## lanthanum indate (Pnma)
ML-DFT-r2SCAN results
κL (avg., isotopically pure, 300 K, r2SCAN-BTE): 3.8 W m-1 K-1

## BaAuXeO6 (P2/m), at 300 K
ML-DFT-r2SCAN results
lattice thermal conductivity without isotope scattering: 2.74 W m-1 K-1